Machine-learning estimates, not calculations

| Crystal | Case | Theory | Migration barrier [eV] |
|---|---|---|---|
| bixbyite indium oxide | migration of the Lu interstitial, 3+ charge state | surrogate DFT-HSE06 | 1.55 |